Surrogate-model predictions

crystal  theory  work of separation [J/m^2]
P63/mmc V2AlC(0001) on P4/mmm FePt(100)  ML-estimated r2SCAN+rVV10  5.22